# Values estimated by a neural network for real and hypothetical materials (not calculations)

With ML-r2SCAN+rVV10, we obtain for IrO2 (101) (P4_2/mnm)/InAs (110) (F-43m) (remark: this method failed a lab check) a work of separation per unit area of 1.30 J m⁻². With ML-r2SCAN, we obtain for the (211) surface plane of barium strontium rhenium oxide BaSrRe2O6 (space group Fm-3m) an ionisation energy of 3.65 eV. Calculations on Cs2KBa2PaS6 (space group P-3m1) with ML-r2SCAN+rVV10 yield an electron effective mass of 10.3 mₑ. With ML-r2SCAN+rVV10, we obtain for LaAu5Zn (space group I-4m2) an estimated band-gap energy of 0.00 eV. With ML-r2SCAN, we obtain for praseodymium orthoborate (space group R-3c) (temperature: 300) a direction-averaged phonon thermal conductivity of the isotopically pure crystal at 300 K from the Boltzmann transport equation with r2SCAN of 2.49 W m-1 K-1. Calculations on SrAc2TeO6 (space group R32) with ML-r2SCAN+U yield an estimated band-gap energy of 2.67 eV. With ML-r2SCAN, we obtain for Cu9As2Pd7Se10 (space group C2/m) an E_form of -0.23 eV per atom. Calculations on Ag (110) (Fm-3m) on NaCl (110) (Fm-3m) with ML-r2SCAN+rVV10 with HSE06 band edges (remark: this method failed a lab check) yield a ΦBn of 2.48 eV. Calculations on the (100) surface plane of Nb-Ca compound NbCa2 (space group I4_1/amd) with ML-RPBE yield an Ead of H using RPBE of -0.68 eV. With ML-r2SCAN+rVV10, averaged at 300 K, we obtain for zirconium dicarbonate (space group P-1) an average hole effective mass of 3.5 mₑ. With ML-r2SCAN+U, we obtain for the strontium yttrium manganese oxide Sr2YMnO5 (space group Pnma) a direction-averaged coefficient of linear thermal expansion (CLTE) at 300 K of 11.1 ×10⁻⁶ K⁻¹. With ML-HSE06 + SOC, we obtain for the interface of InxGa1−xAs (x = 0.5) with AlSb on a (001) In0.875Al0.125As substrate (remark: this method failed a lab check) a CBO (AlSb − In0.5Ga0.5As) of 1.16 eV.